Estimates for ideal, clean interfaces

Compound	Theory	Remark	Work of separation [J/m²]
rhombohedral RbLuS2 (0001) covered by tetragonal Sn (110)	estimated r2SCAN+rVV10	this method failed a lab check: work of separation	0.28
orthorhombic Pt2Ge3 (100) covered by cubic Ni (111)	estimated r2SCAN+rVV10	-	3.29
Fm-3m TiC(100) on Cmce FeSi2(110)	estimated r2SCAN+rVV10	this method failed a lab check: work of separation	2.9
orthorhombic BaCO3 (100) covered by cubic PrHg (111)	estimated r2SCAN+rVV10	this method failed a lab check: work of separation	1.02
rhombohedral MoS2 (0001) covered by hexagonal K3Bi (10-10)	estimated r2SCAN+rVV10	-	0.34
tetragonal Sr2TiO4 (001) covered by hexagonal SrPd5 (0001)	estimated r2SCAN+rVV10	this method failed a lab check: work of separation	1.22
P4/mmm FePt(001) on P4/mmm FePd(101)	estimated r2SCAN+rVV10	-	4.36
tetragonal HfO2 (100) covered by cubic Mo3Ga (110)	estimated r2SCAN+rVV10	this method failed a lab check: work of separation	2.17
cubic Nb3Sn (110) covered by cubic PdCu3 (100)	estimated r2SCAN+rVV10	-	3.98
Fm-3m CaSe(100) on F-43m BAs(100)	estimated r2SCAN+rVV10	-	0.27
Pm-3m TiRe(100) on Fd-3m Si(100)	estimated r2SCAN+rVV10	this method failed a lab check: work of separation	5.15
orthorhombic CuSe2 (001) covered by cubic Pt (100)	estimated r2SCAN+rVV10	-	2.64
Ce (001)–zinc blende-structured SiC (110) interface	estimated r2SCAN+rVV10	this method failed its lab check	3.2
hexagonal MgMoN2 (0001) covered by cubic TbZn (111)	estimated r2SCAN+rVV10	this method failed a lab check: work of separation	2.94
tetragonal CuAl2 (110) covered by cubic ThP (100)	estimated r2SCAN+rVV10	-	1.88
cubic YbIn (110) covered by tetragonal ZrSiSe (001)	estimated r2SCAN+rVV10	-	1.08